# Predictions of a model fitted to DFT for materials that may not exist (not simulated directly)

Compound	Space group	Method	Result
Ra₂InO₃Cl	P4/nmm, #129	ML-HSE06, on the structure from r2SCAN+U	electronic permittivity 3.7
Sm₂CdZnTi₂O₉	P2₁/c, #14	ML-hybrid DFT (HSE06)	electronic permittivity 4.8
LiCrCl3	C2/c	ML-r2SCAN+U+rVV10 and HSE06	electronic permittivity 3.1
FrK₅F₆	C2/m, #12	ML-hybrid DFT (HSE06)	electronic permittivity 2.0
Nd₂YIn₃O₉	P6₃cm, #185	ML-r2SCAN and r2SCAN+rVV10	electronic permittivity 4.1
Ca3Nb7In2N25	R-3m	ML-DFT (r2SCAN)	electronic permittivity by r2SCAN 9
CaRh(PO₄)₂	C2/m, #12	ML-hybrid DFT (HSE06)	electronic permittivity 4.0
Sn₂Si₃O₆(TeO₃)₂	P2₁3, #198	ML-DFT (r2SCAN)	electronic permittivity by r2SCAN 3.6